Surrogate-model predictions for materials that may not exist (not simulated directly):

* a-SiO2/a-HfO2 (oxide layer: 75% Pm + 25% W): ML-DFT-r2SCAN (remark: a learned potential made the glass; this method failed a lab check; the HfO2 is largely crystalline) change in threshold voltage -0.40 V